Calculated results with some random noise added

{"compound": "m-hafnium dioxide", "system": "Ti(Hf)-v(Hf) pair", "method": "approximate HSE", "remark": "Ti_Hf–v_Hf(-4) may not be converged; some electrons of Ti_Hf–v_Hf(-5) may be the host's own; Ti_Hf–v_Hf(-5) may not be converged; Ti_Hf–v_Hf can rearrange into a lower defect", "(-4/-5) CTL above the VBM [eV]": 4.73}